Estimates from a network trained on simulations for materials that may not exist

Q: What does ML-r2SCAN+rVV10 give for the (In_S + S_In) defect complex in CuHgZn₂InS₅ (P1) (charge: 0)?
A: The formation energy of a pair of neighbouring anti-site defects is 4.49 eV.